Rough figures, taken from calculations and perturbed at random

Interstitial H beside a missing Al atom in wurtzite AlN was studied in approximate HSE06 (remark: v_Al can rearrange into a lower defect), where its complex binding energy for total charge -2 equals 4.96 eV.
Cl on interstitial sites carrying total charge +1 in In2O3 (bixbyite) was studied in approximate r2SCAN, where its migration barrier (in all three dimensions) equals 1.12 eV.
The Hf_Ga substitutional defect with a single Fe atom replacing Ga as its nearest neighbour in monoclinic Ga2O3 was studied in approximate HSE06, where its +1/0 thermodynamic level (from VBM) equals 3 eV.
Within approximate HSE06, Ge replacing a Si atom next to a C vacancy in 4H-SiC is found to have an energy lowering upon pairing, Ge_Si(0) + v_C(-2) → Ge_Si–v_C(-2) of 0.73 eV.
Within approximate r2SCAN, Ta_i with charge +5 in ZrSiO4 (I41/amd) (zircon-type) is found to have a migration energy (along [0 0 1]) of 1.25 eV.
Within approximate HSE06, a complex of a B_Si substitution and a Li_i interstitial in diamond cubic Si (Fd-3m) is found to have a pair binding energy (B_Si(-1) + Li_i(+1) → B_Si–Li_i(0)) of 0.85 eV.
A Mg_Al substitution next to Si in place of one Al atom in α-Al2O3 (R-3c) was studied in approximate HSE06 (remark: some electrons of Mg_Al–Si_Al(-4) may be the host's own; some electrons of Si_Al(-3) may be the host's own), where its binding energy for Mg_Al(-1) + Si_Al(-3) → Mg_Al–Si_Al(-4) equals -0.54 eV.
An O atom at an interstitial site in monoclinic HfO2 (P21/c) was studied in approximate HSE06, where its ε(+1/0) referenced to the valence band edge equals 0.36 eV.
Si on interstitial sites in charge state +2 in InP (F-43m) (zinc-blende) was studied in approximate r2SCAN, where its long-range migration barrier (in all three dimensions) equals 1.33 eV.
Se on S's site next to Ti on Mo's site in molybdenite (MoS2) (P63/mmc) was studied in approximate HSE06, where its energy of the 0/-1 transition above the valence band top equals 0.12 eV.
Within approximate HSE06, the Mn_Ga substitutional defect and one C atom in place of a host N atom side by side in wurtzite GaN (P63mc) is found to have a binding energy (positive if they attract) (C_N(-1) + Mn_Ga(-1) → C_N–Mn_Ga(-2)) of -1.03 eV.
Within approximate HSE06, interstitially diffusing Fe, q = +3 in LaAlO3 (rhombohedral, unpaired electrons: 3) is found to have a kinetic barrier to long-range diffusion (along [1 2 -1]) of 1.79 eV.
The nearest-neighbour pair of the N-on-O substitution and Ge at a site normally held by Zr in monoclinic ZrO2 was studied in approximate HSE06 (remark: the host may rearrange around Ge_Zr–N_O(+7); Ge_Zr–N_O(+7) may not be converged; Ge_Zr–N_O(+5) has rearranged away from the named sites), where its transition level for +7/+5 relative to the VBM equals 0 eV.
Within approximate HSE06, the nearest-neighbour pair of Ti occupying one Hf site and Y occupying one Zr site in Hf0.5Zr0.5O2 in hafnia's polar orthorhombic form, with Hf and Zr in alternate (001) planes is found to have a binding energy (attraction positive) for Ti_Hf(0) + Y_Zr(-1) → Ti_Hf–Y_Zr(-1) of 0.12 eV.
A V_Se vacancy in bulk 2H-WSe2 was studied in approximate HSE06, where its 0/-1 thermodynamic level below the CBM equals 0.56 eV.
Within approximate HSE06, Sn substituting for Si in the first coordination shell of one N atom in place of a host O atom in alpha-quartz SiO2 (remark: the host may rearrange around N_O–Sn_Si(+3); N_O–Sn_Si(+3) may not be converged; the host may rearrange around N_O–Sn_Si(+2)) is found to have a +3/+2 ionization level above the VBM of 0.16 eV.